# Machine-learning estimates for materials that may not exist

* BaCaInSb (Amm2): ML-r2SCAN meta-GGA bulk modulus 31.4 GPa
* Mg2IrGa3 (#194): ML-r2SCAN meta-GGA ωp 4.69 eV